Estimated by a model fitted to DFT

* 4H-SiC (space group P6$_{3}$mc), nickel-sulfur pair (Ni$_\text{Si}$–S$_\text{C}$): ML-predicted hybrid DFT (HSE06) binding energy (positive if they attract) (Ni_Si(-2) + S_C(+2) → Ni_Si–S_C(0)) 2.82 eV
* anatase TiO2 (space group I41/amd), Sc on Ti's site next to interstitial H: ML-hybrid DFT (HSE06) binding energy (positive if they attract) (between neutral defects) 2.94 eV
* baddeleyite-type HfO$_{2}$, tungsten-lithium pair (W$_\text{Hf}$–Li$_\text{i}$): ML-estimated hybrid DFT (HSE06) binding energy (positive if they attract) (between neutral defects) 1.06 eV
* Si, indium-nickel pair (In$_\text{Si}$–Ni$_\text{Si}$): ML-hybrid DFT (HSE06) binding energy (positive if they attract) (In_Si(0) + Ni_Si(+1) → In_Si–Ni_Si(+1)) 1.36 eV